At the ML-r2SCAN level, a neutral O vacancy defect in W7TeO24 (P1) (O-rich growth conditions) shows an energy of formation of 1.44 eV.

At the ML-r2SCAN+rVV10 level, a neutral Ta vacancy defect in TaMn2Se6 (C2/m) (Ta-rich growth conditions) shows an energy of formation of 4.00 eV.